ML estimates (not simulated directly)

ML-r2SCAN+rVV10 with HSE06 band edges predicts that I-4 ZnIn2Se4(100) on F-43m TiPtGe(100) has a valence band offset (ZnIn2Se4 relative to TiPtGe) of -0.69 eV.

ML-DFT-r2SCAN predicts that tetragonal Co3Ni4Ti in P4/mmm has a shear modulus of 93 GPa.